non-crystalline Se-Ge (2 at.% Ge, balance Se)
functional: ML-r2SCAN+rVV10
remark: a learned potential made the glass
E: 11.4 GPa